Estimates, from a fitted model

For each compound: ML-estimated mean atomic volume [Å³]; ML-estimated enthalpy of formation [eV/atom]; ML-estimated Debye temperature Θ_D [K]; ML-estimated highest phonon frequency [cm⁻¹]
Ga2H2MoO9Te = 12.1, -1.68, 345, 1800
Cs3F7HNbO2 = 19.4, -2.71, 169, 1300
Fm-3m ScOs = 16.5, -0.45, 313, 260
Na2SnZn = 26, -0.22, 233, 210
INd3Se8Si2 = 26, -1.44, 212, 460
C3F3Mg2Na2O6 = 11.3, -2.31, 485, 1500
SrPt0.1Ni1.9Ge2 = 17.9, -0.54, 285, 240
Ba3O9PbSn2 = 14.4, -2.37, 453, 690